{"formula": "BaGeO3", "sg": "C2/c", "case": "Cl on O's site, in the growth that favours it most", "xc": "ML-r²SCAN with HSE06 band edges", "remark": "further charges may be stable", "defect formation enthalpy with the Fermi energy at midgap [eV]": 1.36}
{"formula": "sodium beryllium tin sulfide (Na2BeSnS4)", "sg": "I-4, no. 82", "case": "antisite Be on the Na sublattice, in the growth environment that most promotes this defect", "xc": "ML-r²SCAN with HSE06 band edges", "remark": "further charges may be stable", "defect formation enthalpy with the Fermi energy at midgap [eV]": 1.31}